Please note that all values here are machine-learned estimates of the indicated method's results, not actual calculations or measurements. Some random noise has been added.

In this work, the relaxed work of separation (impurity left on the energetically preferred surface) for the TiN(001)/baddeleyite-structured ZrO2(-111) stack with 11.3 atoms of Cl per square nanometre between the layers (remark: this method failed a lab check: a work of adhesion's change between two substrates) at the ML-r²SCAN+rVV10 level is about 0.6 J m⁻².
Modelling the Nb–Au complex (Nb$_{\mathrm{Si}}$–Au$_{\mathrm{i}}$) in zinc-blende Si$_{0.5}$Ge$_{0.5}$ (an ordered alloy) with ML-HSE06, one finds that the pair binding energy for neutral pair from neutral constituents (energy released on pairing) is 1.20 eV.
At the ML-HSE06 level, the binding energy (positive if they attract) (between neutral defects) for As on W's site next to interstitial Al in 2H-WS2 (P63/mmc) is 2.6 eV.
What does ML-HSE06 give for the interstitial detachment energy (cost of moving the added interstitial far from the cluster, all species neutral) of the defect in Ge made by adding the Ti_i defect to a single SnV defect? about 2.6 eV.
